Formula & Method & Remark & Schottky barrier to the valence band [eV] \\
\hline
Mo (110) [Im$\bar{3}$m] on PtS (110) [P4$_2$/mmc] & ML-r²SCAN+rVV10 with HSE06 band edges & this method failed a lab check & 0.9 \\
Fm-3m Ir(110) on P4/nmm SnO(001) & ML-r²SCAN+rVV10 with HSE06 band edges & this method failed a lab check & 0.3 \\
Sc$_3$InN (100) [Pm$\bar{3}$m] on SrTiO$_3$ (100) [Pm$\bar{3}$m] & ML-r²SCAN+rVV10 with HSE06 band edges & this method failed a lab check & 3.2 \\
Pt$_2$Si (100) [I4/mmm] on LaAlO$_3$ (110) [Pm$\bar{3}$m] & ML-r²SCAN+rVV10 with HSE06 band edges & this method failed a lab check & 3.5 \\
Zn (0001) [P6$_3$/mmc] on AlP (110) [F$\bar{4}$3m] & ML-r²SCAN+rVV10 with HSE06 band edges & this method failed a lab check & 1.5 \\
Zn (0001) [P6$_3$/mmc] on Ga$_7$Te$_{10}$ (01$\bar{1}$2) [R32] & ML-r²SCAN+rVV10 with HSE06 band edges & this method failed a lab check & 0.7 \\
Ac (110) [Fm$\bar{3}$m] on CdTe (100) [F$\bar{4}$3m] & ML-r²SCAN+rVV10 with HSE06 band edges & this method failed a lab check & 1.2 \\
C2/m NbSb2(20-1) on P21/c HfO2(11-1) & ML-r²SCAN+rVV10 with HSE06 band edges & this method failed a lab check & 3.5 \\